Estimates, from a fitted model

For each compound: ML-estimated atomic volume [Å³ per atom]; ML-estimated hardness [GPa]
CrPC4O5 | 16.6, 4.69
Sr2CaWN4 | 17.1, 6.2
Cs2H10TeN2O14 | 12.3, 0.56
TlKBr4 | 36, 0.337
FeH4O4Br3N2 | 15.3, 0.99
LuH4C6N2O7 | 11.1, 2.55
H16C20Se8AuCl4O8 | 13.8, 1.81
MgTa9Br | 18.8, 5.1
CdDyAsPtO2 | 16.6, 5.3
BaLiPd3N3O3 | 14.0, 4.97
Ba2P1.94As0.06CdO8 | 14.2, 4.29
SnIn3Tl3Se6O26 | 15.5, 2.80
BiH6O3S2I2N | 17.1, 1.01
NiAl2 | 14.6, 7.5
Dy2GeSO4 | 14.5, 6.3
As5H7O | 15.0, 1.32
NiH10C2N2Cl4 | 11.5, 1.24
Ta2Ag2InS7 (Pbca, orthorhombic) | 21, 2.36
CrSrGe4O10 | 13.6, 6.8
Er2BaH2O5 | 12.4, 5.7
Y0.95Al0.05H3 | 9.6, 5.8
Cs2SnPbS4 | 33, 1.02
AgFe3B4H12O16 | 8.9, 3.71
KSiAsS5 | 25, 1.25